Compound; Space group; System; Theory; Remark; Transition level above valence band (+1/0) [eV]
GaAl3N4; Pmn21; Cr on Ga's site; ML-HSE06; further charges may be stable; 2.49
Bi3Al5S12; C2/m; S_Al defect; ML-r2SCAN with HSE06 band edges; further charges may be stable; 0.85
monoclinic double perovskite Sr2InNbO6; -; Ho_Sr defect; ML-HSE06; "further charges may be stable; 4f levels left out"; 4.44
La6WO12; R-3; I_O defect; ML-r2SCAN with HSE06 band edges; further charges may be stable; 3.58